Rough figures, taken from calculations and perturbed at random

* m-HfO2, V_O–Y_Hf complex: approximate hybrid DFT (HSE06) pair binding energy ((Y_Hf-V_O)^{+1} formed from Y_Hf^{-1} + V_O^{+2}, isolated defects minus complex) 0.7 eV
* ZB GaAs, V_Ga–C_As complex: approximate hybrid DFT (HSE06) (remark: C_As–v_Ga(0) can rearrange into a lower defect; the host may rearrange around C_As–v_Ga(0); C_As–v_Ga can rearrange into a lower defect; v_Ga can rearrange into a lower defect) pair binding energy (Fermi energy at the valence band edge, isolated defects minus complex) 0.35 eV
* α-quartz GeO2, interstitial Zr (Zr_i) diffusion, 4+ charge state: approximate DFT (r2SCAN) E_mig along [0 0 1] 0.77 eV
* beta-Ga2O3, Zr_Ga–Al_Ga complex: approximate hybrid DFT (HSE06) pair binding energy (Fermi level at the host's own trapped hole's level, isolated defects minus complex) -0.16 eV
* diamond-cubic Ge, Ga_Ge–Al_Ge complex: approximate hybrid DFT (HSE06) (remark: Al_Ge–Ga_Ge(-1) may not be converged) pair binding energy ((Al_Ge-Ga_Ge)^{-1} formed from Al_Ge^{-1} + Ga_Ge^{-1} + h⁺, isolated defects minus complex) -0.68 eV
* rock-salt MgO, diffusion of the S_O-V_O complex, neutral charge state: approximate hybrid DFT (HSE06) migration barrier for 3D diffusion 5.15 eV
* wurtzite GaN, P_N–Cd_Ga complex: approximate hybrid DFT (HSE06) (remark: Cd_Ga–P_N(+5) can rearrange into a lower defect; Cd_Ga–P_N(+5) may not be converged; Cd_Ga–P_N(+4) can rearrange into a lower defect; Cd_Ga–P_N(+4) may not be converged; Cd_Ga–P_N can rearrange into a lower defect) (+4/+5) thermodynamic transition level above the valence band edge 0.21 eV
* InGaZnO4 (space group P2/m), N on O's site next to N on O's site, an ordered alloy: approximate hybrid DFT (HSE06) (remark: the host may rearrange around N_O(+2)) pair binding energy ((N_O-N_O)^{+2} formed from N_O^{0} + N_O^{+2}, isolated defects minus complex) 2.35 eV